# Neural-network predictions for materials that may not exist (not simulated directly)

[ML-r2SCAN+rVV10] amorphous Si16Sb9Se75 (remark: a learned potential made the glass): ρ = 4.02 g/cm^3
[ML-DFT (r2SCAN)] tetragonal Ga2SeO6 (P4_2/mnm): electronic contribution to the dielectric constant from r2SCAN = 4.45
[ML-r2SCAN+rVV10] amorphous 41.9In2O3·52.9SnO2·5.1Ga2O3 (remark: a learned potential made the glass): ρ = 6.69 g/cm^3
[ML-r2SCAN with HSE06's shift] amorphous Fe57Zn39La4 oxide (remark: a learned potential made the glass; this method failed a lab check): estimated Tauc gap = 3.60 eV
[an ML model of a dielectric-dependent hybrid+SOC] LaAlxLu1−xO3 (x = 0.75)/Ba0.5Pb0.5Sn0.25Ti0.75O3 heterojunction on K0.5Ag0.5TaO3(001) (remark: this method failed a lab check): E_c(second layer) - E_c(first layer) = -2.83 eV
[ML-r2SCAN+rVV10] amorphous Nb24Ta76 (remark: a learned potential made the glass): ρ = 14.09 g/cm^3
[ML-DFT (r2SCAN)] film of Ti5Ge3 on O-terminated diamond(110): interfacial energy γ = -3.89 J m⁻²
[ML-r2SCAN+rVV10] orthorhombic AlIn2 (Pnnm): free-carrier plasma frequency = 8.18 eV
[ML-r2SCAN+rVV10 with HSE06 band edges] TiSi2(111) (Fddd)/RbSmO2(0001) stack (remark: this method failed a lab check; 4f levels left out): electron barrier height = 4.29 eV
[ML-hybrid DFT (HSE06)] CuHgCdGaTe4 (I-4): estimated band-gap energy = 0.98 eV
[ML-r2SCAN with HSE06's shift] amorphous Ag74Ni6Se20 (remark: a learned potential made the glass; this method failed a lab check): estimated Tauc gap = 1.64 eV
[ML-DFT (r2SCAN)] HfNbB2 (Amm2), (001) surface: r2SCAN-calculated hydrogen adsorption energy ΔE_H = -1.12 eV